According to ML-DFT (r2SCAN), a HgAgSiPS$_{2}$(130) slab [C222$_{1}$, #20] has a surface energy of 0.38 J/m².
According to ML-DFT (r2SCAN), a Zn$_{4}$Ga$_{3}$TeIr$_{4}$(021) slab [Pmm2, #25] has a surface energy of 1.12 J/m².
According to ML-DFT (r2SCAN), an In$_{18}$GaSb$_{5}$S$_{36}$(011) slab [Pm, #6] has a surface energy of 0.27 J/m².
At the ML-r2SCAN+rVV10 level, a CuNdOTe(102) slab [P4/nmm, #129] shows a surface energy of 0.75 J/m².
At the ML-DFT (r2SCAN) level, an AlBiLu(10$\bar{1}$0) slab [P$\bar{6}$2m, #189] shows a surface energy of 0.61 J/m².
According to ML-DFT (r2SCAN), the (112) surface of LaNiCuAl5 [Imm2] has a surface energy of 1.42 J/m².
At the ML-r2SCAN+rVV10 level, a HfSb$_{2}$O$_{4}$S(111) slab [P4/mmm, #123] shows a surface energy of 0.73 J/m².
At the ML-DFT (r2SCAN) level, a Sn$_{3}$Nb$_{9}$Ti$_{4}$Ta$_{8}$(113) slab [P4/mmm, #123] shows a surface energy of 2.15 J/m².
At the ML-DFT (r2SCAN) level, a BiCu$_{2}$Tb$_{5}$(411) slab [I4/mcm, #140] shows a surface energy of 1.04 J/m².
According to ML-DFT (r2SCAN), a Hf$_{7}$CaO$_{15}$(101) slab [P$\bar{1}$, #2] has a surface energy of 1.09 J/m².
At the ML-DFT (r2SCAN) level, the (001) surface of ScVP [P4/nmm] shows a surface energy of 1.43 J/m².
At the ML-DFT (r2SCAN) level, a SnZr$_{4}$N$_{2}$S(11$\bar{2}$0) slab [P$\bar{6}$m2, #187] shows a surface energy of 1.54 J/m².